Crystal, Symmetry, Case, Method, Remark, Formation energy ΔEf with the Fermi level at the center of the bandgap [eV]
Zn₂CaN₂, "P3̄m1, no. 164", "point defect N_Ca, Δμ at the growth limit of lowest defect ΔHf", ML-r²SCAN with HSE06 band edges, further charges may be stable, 4.5